ML-r2SCAN+rVV10 gives a (10-14) slab of Ni2CuMg2B2C5 (R32, No. 155) a surface energy of 1.59 J/m2.
ML-r2SCAN predicts that crystalline Ti3Mg/a-HfO2, with 7 interfacial O atoms per nm² (remark: a learned potential made the glass) has a unrelaxed work of separation of 3.33 J/m².
ML-r2SCAN+rVV10 gives the zirconium silicon selenide–single-layer hafnium disulfide interface a unrelaxed work of separation of 0.25 J/m².
ML-r2SCAN+D3 gives amorphous Ge39Sb23Ga5Te33 (remark: a learned potential made the glass) a formation energy of 0.03 eV/atom.
ML-r2SCAN+rVV10 gives the tetragonal zirconia-structured zirconia(001)/titanium(0001) interface (remark: this method failed a lab check) a work of separation of 3.14 J/m².
ML-r2SCAN with HSE06 band edges predicts that a N atom occupying an O lattice site in krieselite (Al2GeO4F2) (remark: further charges may be stable) has a transition level above valence band (0/-1) of 3.38 eV.
ML-r2SCAN+rVV10 with HSE06 band edges gives the Ca-terminated calcium stannate (010)/iridium(111) interface an electron barrier of 1.00 eV.
ML-r2SCAN gives WIr on a cadmium selenide (10-10) substrate an interface energy of 1.53 J/m².
ML-HSEsol gives Tl2TeBr4 (I4/mmm, No. 139) a formation energy of -0.61 eV/atom.
ML-r2SCAN gives Ba2As2TeO9 (P-1, No. 2) a hole mass of 6.6 m_e.
ML-r2SCAN and r2SCAN+rVV10 predicts that Ag2In7Cs10BP12 (P-1, No. 2) has an electronic permittivity of 6.33.
ML-r2SCAN predicts that MnAgAuGa (P-4m2) has a predicted band gap of 0.00 eV.
ML-r2SCAN+U gives a (101) slab of Ca2MgO3 (Immm, No. 71) (from the bulk band edges) an ionization potential of 4.16 eV.
ML-r2SCAN predicts that CuNi4Sc (R-3, No. 148) has a shear modulus of 73 GPa.
ML-r2SCAN predicts that Mg in Cu at 700 K has a free energy of segregation to grain boundaries of -0.45 eV.
ML-RPBE predicts that a (101) slab of SnAuSr (Pnma, No. 62) has an adsorption energy of CO by RPBE of -0.60 eV.
ML-HSE06 gives BaAl2Te2Se2 (Cccm) an electronic permittivity of 5.33.
ML-DD-RSH-CAM predicts that a P vacancy defect in Zn2BaP2 (Pnma, No. 62) (remark: further charges may be stable) has a transition level above valence band (+1/0) of 0.86 eV.
ML-r2SCAN predicts that AlMnGe (Cm, No. 8) has a plasma frequency of 3.14 eV.
ML-r2SCAN gives TiPo2Pd6 (Cm, No. 8) a predicted band gap of 0.00 eV.
ML-r2SCAN+rVV10 predicts that the (010) surface of Nb3Sn3Te2Au2 (Pmn21) has a work function of 4.62 eV.
ML-PBEsol gives the (310) surface of Y3InAs4 (Pm-3m) a surface energy of 0.80 J/m2.
ML-r2SCAN+rVV10 predicts that Ra3ZnTe4 (Pnma) (remark: without LO-TO splitting) has a highest zone-center phonon of 166 cm-1.
an ML model of a dielectric-dependent hybrid+SOC predicts that a potassium tantalate/YSc0.5Lu0.5O3 heterostructure, (001) orientation, at the in-plane lattice constant of LaScO3 (remark: this method failed a lab check) has a hole barrier from the first layer into the second of -0.14 eV.